Machine-learning estimates, not calculations

[ML-predicted r2SCAN] β-Si3N4, interstitial Sb in charge state +1: kinetic barrier to long-range diffusion = 0.1 eV
[ML-r2SCAN] CdTe (F-43m), +3 state of the Sb interstitial, zinc-blende: migration energy = 0.99 eV
[ML-estimated r2SCAN] 3C-SiC, S_C–V_C complex, q = -2: migration enthalpy = 4.33 eV
[ML-predicted HSE06] ZrO2 (P42/nmc), Si interstitial in the -2 charge state, tetragonal: migration enthalpy = 1.22 eV
[surrogate HSE06] GaP (F-43m), Si interstitial in the +2 charge state, zinc-blende: activation energy for migration = 1.41 eV
[ML-r2SCAN] HfSiO4 (I41/amd), mobile interstitial W carrying total charge +4, zircon-type: kinetic barrier to long-range diffusion = 1.3 eV
[estimated r2SCAN] TiO2, Pt interstitial in the +4 charge state, rutile: long-range migration barrier = 1.53 eV
[ML-predicted r²SCAN] WSe2 (P63/mmc), vanadium migration by the interstitial mechanism, bulk 2H, charge +2: migration barrier = 1.41 eV
[surrogate r2SCAN] Au (Fm-3m), Cr_Au–V_Au pair, fcc: migration energy = 0.77 eV
[ML-HSE06] zinc-blende BAs, +2 state of mobile interstitial Mo: energy barrier for diffusion (excluding formation) = 2.36 eV
[surrogate HSE06] GaAs, +3 state of W interstitial, zinc-blende: hopping barrier for long-range diffusion = 1.79 eV
[ML-estimated r2SCAN] LiTaO3 (R3c), As migration by the interstitial mechanism, rhombohedral, charge +1: migration barrier = 0.96 eV
[ML-predicted HSE06] BeO (P63mc), W_Be + V_Be complex in the +2 charge state, wurtzite: hopping barrier for long-range diffusion = 2.89 eV
[estimated r2SCAN] YF3 (Pnma), B atom at an interstitial site, q = +3, orthorhombic: migration barrier = 1.04 eV
[estimated r2SCAN] GeO2 (P42/mnm), I atom at an interstitial site carrying total charge -1, rutile: activation energy for migration = 1.05 eV
[surrogate r2SCAN] SnO, mobile interstitial Ti in charge state +1, tetragonal: hopping barrier for long-range diffusion = 0.85 eV
[estimated r2SCAN] monoclinic HfO2, interstitial vanadium diffusion, q = +1: migration barrier = 2.81 eV
[ML-estimated r2SCAN] BN, mobile interstitial Be in the 0 charge state, hexagonal: migration barrier = 0.29 eV
[estimated r2SCAN] Al2O3, interstitial Ta atom in the +2 charge state, θ-phase: migration barrier = 1.31 eV
[ML-predicted r2SCAN] SiO2 (P3221), interstitial F diffusion, α-quartz, charge +1: migration barrier = 1.12 eV
[ML-predicted r2SCAN] In2O3 (Ia-3), Ag migration by the interstitial mechanism, bixbyite, charge +2: kinetic barrier to long-range diffusion = 0.88 eV
[ML-predicted r2SCAN] Ge (Fd-3m), C_Ge–V_Ge pair [+2], diamond-cubic: diffusion barrier = 2.09 eV
[surrogate HSE06] InGaZnO4, As on interstitial sites [+1], ordered crystalline: activation energy for migration = 0.84 eV
[surrogate HSE06] ZnTe (F-43m), F hopping via vacancies, zinc-blende, on Te's site, paired with a vacancy of Te, charge +3: migration energy = 1.38 eV
[ML-predicted HSE06] zinc-blende AlAs, interstitial S [+2]: energy barrier for diffusion (excluding formation) = 1.25 eV
[ML-estimated HSE06] La2O3, substitutional As on the O sublattice diffusing with a O vacancy in charge state +3, hexagonal: migration enthalpy = 1.72 eV
[ML-estimated HSE06] garnet Y3Al5O12, diffusing Sb interstitials [+3]: migration energy = 1.38 eV
[ML-estimated r2SCAN] GaSb (F-43m), interstitially diffusing Ti carrying total charge +2, zinc-blende: rate-limiting migration barrier = 1.23 eV
[ML-estimated HSE06] rhombohedral YOF, La on the Y site paired with a Y vacancy in the -3 charge state: migration barrier = 3.11 eV
[ML-HSE06] Si, Mn interstitial in charge state +2, diamond-cubic: migration barrier = 0.84 eV
[ML-predicted HSE06] Y2O3 (Ia-3), interstitial Co diffusion, bixbyite, charge +3: migration energy = 1.67 eV
[surrogate r2SCAN] zinc-blende ZnSe, Zr in interstitial configuration, q = +2: migration barrier = 1.36 eV